Approximate values: calculated results with some random noise added.

Density functional theory with approximate r2SCAN+rVV10 with HSE06 band edges puts the valence offset (film less substrate) for 6H SiC(0001)B grown on hexagonal MoTe2(0001) at about 0.5 eV.
For PbFCl-type BaHBr(001) grown on rhombohedral YOF(0001), approximate r2SCAN+rVV10 with HSE06 band edges gives the valence offset (film less substrate) as 1.89 eV.
Method: approximate r2SCAN+rVV10 with HSE06 band edges; property: valence offset (film less substrate); structure: orthorhombic GeS(001) grown on eulytite-type Bi4Ge3O12(100); value: about 2.82 eV.
In approximate r2SCAN+rVV10 with HSE06 band edges, the valence offset (film less substrate) associated with orthorhombic Ba2ZnBi2(010) grown on cubic BP(100) is about 0.77 eV.
Evaluating the valence offset (film less substrate) for cubic GaSb(100) grown on tetragonal Cu2HgSiTe4(001) with approximate r2SCAN+rVV10 with HSE06 band edges gives about 0.87 eV.
In this work, the valence offset (film less substrate) for P21/m TiS3(10-1) on F-43m ZnS(110) at the approximate r2SCAN+rVV10 with HSE06 band edges level is about 0.6 eV.
Result for cubic LaP(100) grown on SiO2(001) [I-42d], approximate r2SCAN+rVV10 with HSE06 band edges level, valence offset (film less substrate): about 3.7 eV.
